# Predictions of a model fitted to DFT (not calculations)

We ran ML-r²SCAN+rVV10 on Co2MnSi(110) [Fm-3m] covered by Co2Si(101) [Pnma] (remark: this method failed a lab check) and found that its work of separation is 4.91 J/m². When SnF4(001) [I4/mmm] covered by MoO2(100) [P42/mnm] is calculated with ML-r²SCAN+rVV10 (remark: this method failed a lab check), the work of separation is 0.59 J/m². When P4/mmm TiAlN2(001) [rock salt (100)] on Fm-3m NaCl(100), fit 2 is calculated with ML-r²SCAN+rVV10 (remark: this method failed a lab check), the work of separation is 0.37 J/m². We ran ML-r²SCAN+rVV10 on Fm-3m LiI(100) on Pnma CaH2(100) (remark: this method failed a lab check) and found that its work of separation is 0.51 J/m². We ran ML-r²SCAN+rVV10 on ZnSnP2(101) [I-42d] covered by NbAu2(10-11) [P6/mmm] (remark: this method failed a lab check) and found that its work of separation is 1.98 J/m². We ran ML-r²SCAN+rVV10 on Sr3V2O8(01-12) [R-3m] covered by Cu(111) [Fm-3m] (remark: this method failed a lab check) and found that its work of separation is 0.77 J/m². We ran ML-r²SCAN+rVV10 on Immm LiC(101) on P42/mnm SnO2(101) (remark: this method failed a lab check) and found that its work of separation is 1.40 J/m². When PbTe(110) [Fm-3m] covered by Ca2Nb2O7(110) [Fd-3m] is calculated with ML-r²SCAN+rVV10 (remark: this method failed a lab check), the work of separation is 0.38 J/m². When Mg4Ta2O9(0001) [P-3c1] covered by SrMg2As2(0001) [P-3m1] is calculated with ML-r²SCAN+rVV10 (remark: this method failed a lab check), the work of separation is 1.39 J/m². When MgCl2(0001) [P-3m1] covered by Ti(0001) [P63/mmc] is calculated with ML-r²SCAN+rVV10 (remark: this method failed a lab check), the work of separation is 0.35 J/m². When Ga2AsP(100) [P-4m2] [zincblende (110)] covered by InGaSb2(100) [P-4m2] [zincblende (110)] is calculated with ML-r²SCAN+rVV10 (remark: this method failed a lab check), the work of separation is 0.79 J/m². When SrSe(100) [Fm-3m] covered by NdPO4(001) [P21/c] is calculated with ML-r²SCAN+rVV10 (remark: this method failed a lab check), the work of separation is 0.65 J/m².